Nb3BiSe2S2 in P4mm
functional: ML-HSE06
estimated E_gap: 0.00 eV

CdLiPSe4 in I-4, no. 82
functional: ML-HSE06
estimated E_gap: 2.83 eV

Co2NiSrF8 in P2/m, no. 10
functional: ML-HSE06
estimated E_gap: 4.96 eV

MgCa3SiN4 in Pnna, no. 52
functional: ML-HSE06
estimated E_gap: 3.11 eV

HfCdGeO5 in C2/c, no. 15
functional: ML-HSE06
estimated E_gap: 4.35 eV

Mg5Nd2Ac3Cs5O20 in P21/m, no. 11
functional: ML-HSE06
remark: 4f levels left out
estimated E_gap: 3.66 eV

MgHgSi2O6 in C2/c
functional: ML-DD-RSH-CAM with spin-orbit coupling
estimated E_gap: 5.91 eV

Fe4Mn4Sc7LuO24 in P-1, no. 2
functional: ML-HSE06
estimated E_gap: 2.18 eV

SrCaTe2 in R-3m
functional: ML-HSE06
estimated E_gap: 2.32 eV

Ti4Hg4TeN in P-6
functional: ML-HSE06
estimated E_gap: 0.00 eV

anti-Th3P4-type Bi3Pr4
functional: ML-HSE06
remark: 4f levels left out
estimated E_gap: 0.00 eV

PdNi12Co3 in Fd-3m, no. 227
functional: ML-HSE06
estimated E_gap: 0.00 eV

Hf8RhGe7O32 in I-4, no. 82
functional: ML-HSE06
estimated E_gap: 2.40 eV

CuDyS2 in R-3m, no. 166
functional: ML-HSE06
remark: 4f levels left out
estimated E_gap: 2.80 eV

Ge8H8CuN6O4 in P21/c, no. 14
functional: ML-HSE06
estimated E_gap: 3.59 eV

AgGa3Be4O12 in R32, no. 155
functional: ML-HSE06
estimated E_gap: 1.23 eV